| compound | symmetry | system | method | remark | result |
|---|---|---|---|---|---|
| Nb₂Pd₃S₈ | Pbam | - | ML-DFT (r2SCAN) | - | mean phonon frequency 241 cm-1 |
| K₆V₂O₇ | P-1 | - | ML-r2SCAN+U shifted to the HSE06 gap | - | birefringence at long wavelengths 0.080 |
| Ag₂InAlO₄ | P-3m1 | H at an interstitial site | ML-hybrid DFT (HSE06) | further charges may be stable | transition level below conduction band (+1/0) 0.07 eV |
| Ni₂RhGe | P4/mmm | - | ML-DFT (r2SCAN) | - | colour CIELAB (L*) 84.3 |